Properties predicted by machine learning.

We ran ML-r2SCAN on Ba and Sr on each other's sites in Ba2Sr(O2)3 in I4/mmm (charge: 0) and found that its ΔE for site exchange of a nearby atom pair is 0.43 eV.
When C and S on each other's sites in C14H11N3S2 in P-1 (charge: 0) is calculated with ML-r2SCAN, the ΔE for site exchange of a nearby atom pair is 1.28 eV.
We ran ML-r2SCAN+U on the Fe_Cd–Cd_Fe double antisite in quadruple perovskite Cu₃CdFe₄O₁₂ (charge: 0) and found that its ΔE for site exchange of a nearby atom pair is 1.87 eV.
We ran ML-r2SCAN on Sn and Ti on each other's sites in TiSn2 in Fddd (charge: 0) and found that its ΔE for site exchange of a nearby atom pair is 2.47 eV.
We ran ML-r2SCAN on Si and Cd on each other's sites in BaCdSiO4 in P-1 (charge: 0) and found that its ΔE for site exchange of a nearby atom pair is 3.29 eV.
We ran ML-r2SCAN on Pt and Al on each other's sites in Al3Pt2Ga3 in P63/mcm (charge: 0) and found that its ΔE for site exchange of a nearby atom pair is 1.49 eV.
When the Ca_Zn–Zn_Ca double antisite in CaZnCd₆Ge₂P₆O₂₇ in P1̄ (charge: 0) is calculated with ML-r2SCAN, the ΔE for site exchange of a nearby atom pair is 1.17 eV.
We ran ML-r2SCAN on P and Zn on each other's sites in ZnP in Pbca (charge: 0) and found that its ΔE for site exchange of a nearby atom pair is 2.85 eV.
When the Co_Fe–Fe_Co double antisite in Fe₂CoSi in F4̄3m (charge: 0) is calculated with ML-r2SCAN, the ΔE for site exchange of a nearby atom pair is -0.11 eV.
We ran ML-r2SCAN on the Cr_Pd–Pd_Cr double antisite in CrPd₁₄Bi in P4/mmm (charge: 0) and found that its ΔE for site exchange of a nearby atom pair is 0.06 eV.
When the Al_Rb–Rb_Al double antisite in RbAl₃P₆O₂₀ in C222₁ (charge: 0) is calculated with ML-r2SCAN, the ΔE for site exchange of a nearby atom pair is 6.13 eV.
We ran ML-r2SCAN on Zn and Mn on each other's sites in MnZn8 in I4/mmm (charge: 0) and found that its ΔE for site exchange of a nearby atom pair is 0.10 eV.
When Ti and Pd on each other's sites in TiPdSn in P63/mmc (charge: 0) is calculated with ML-r2SCAN, the ΔE for site exchange of a nearby atom pair is 1.19 eV.
When the Si_Ti–Ti_Si double antisite in Cd₂TiSiP₄ in I4̄ (charge: 0) is calculated with ML-r2SCAN, the ΔE for site exchange of a nearby atom pair is 0.79 eV.
When the Ga_Zn–Zn_Ga double antisite in Zn₃GaSb₃ in Cmce (charge: 0) is calculated with ML-r2SCAN+rVV10, the ΔE for site exchange of a nearby atom pair is 0.18 eV.
We ran ML-r2SCAN on the Te_As–As_Te double antisite in arsenic tritelluride in Ia3̄ (charge: 0) and found that its ΔE for site exchange of a nearby atom pair is 0.88 eV.
We ran ML-r2SCAN on the Pr_Sn–Sn_Pr double antisite in LiPrSn in P6₃mc (charge: 0) and found that its ΔE for site exchange of a nearby atom pair is 4.27 eV.
We ran ML-r2SCAN on the In_Sc–Sc_In double antisite in SrScIn₄O₈ in P4/mmm (charge: 0) and found that its ΔE for site exchange of a nearby atom pair is -0.52 eV.
We ran ML-r2SCAN on the Li_Mo–Mo_Li double antisite in LiMo₂N₃ in P6₃/mcm (charge: 0) and found that its ΔE for site exchange of a nearby atom pair is 4.83 eV.
We ran ML-r2SCAN+rVV10 on the Bi_Li–Li_Bi double antisite in CsLiCuBi in P3̄m1 (charge: 0) and found that its ΔE for site exchange of a nearby atom pair is 2.43 eV.
When Ag and Ba on each other's sites in BaAg in Pnma (charge: 0) is calculated with ML-r2SCAN, the ΔE for site exchange of a nearby atom pair is 2.56 eV.
When Ti and Mo on each other's sites in TiTa6Mo2 in C2/m (charge: 0) is calculated with ML-r2SCAN, the ΔE for site exchange of a nearby atom pair is -0.11 eV.
When a single Ta ↔ V site swap in VTaO₅ in Cm (charge: 0) is calculated with ML-r2SCAN+U, the ΔE for site exchange of a nearby atom pair is 0.80 eV.
When the Hf_Ge–Ge_Hf double antisite in Hf₁₅ScTiGe₁₃ in P1 (charge: 0) is calculated with ML-r2SCAN, the ΔE for site exchange of a nearby atom pair is 3.47 eV.
We ran ML-r2SCAN on Sb and Mo on each other's sites in MoSb4Pt5 in P4/mmm (charge: 0) and found that its ΔE for site exchange of a nearby atom pair is 1.71 eV.
When Sc and W on each other's sites in Sc7W7O30 in R-3 (charge: 0) is calculated with ML-r2SCAN+U, the ΔE for site exchange of a nearby atom pair is 1.20 eV.
We ran ML-r2SCAN on the Os_Ti–Ti_Os double antisite in Ti₃OsO₈ in Immm (charge: 0) and found that its ΔE for site exchange of a nearby atom pair is -0.26 eV.
We ran ML-r2SCAN on the Ga_Th–Th_Ga double antisite in ThGaN₂ in I4̄2d (charge: 0) and found that its ΔE for site exchange of a nearby atom pair is 3.23 eV.
When the Ir_B–B_Ir double antisite in BIr in Pmma (charge: 0) is calculated with ML-r2SCAN, the ΔE for site exchange of a nearby atom pair is 3.41 eV.
When In and Pd on each other's sites in Pd14InGa in P4/mmm (charge: 0) is calculated with ML-r2SCAN, the ΔE for site exchange of a nearby atom pair is 0.30 eV.
When Si and Bi on each other's sites in Pd6SiBi2 in Immm (charge: 0) is calculated with ML-r2SCAN, the ΔE for site exchange of a nearby atom pair is 1.49 eV.
When Ni and Sn on each other's sites in La5NiSn2 in Pbam (charge: 0) is calculated with ML-r2SCAN, the ΔE for site exchange of a nearby atom pair is 1.18 eV.